ML-r2SCAN with HSE06's shift gives amorphous Si53Hf47 oxide (remark: a learned potential made the glass; this method failed a lab check) a predicted optical gap E_opt from Tauc extrapolation of 6.03 eV.
ML-r2SCAN gives crystalline HfTaC2/a-ZrO2 (remark: a learned potential made the glass; this method failed a lab check) an effective work function of 3.83 eV.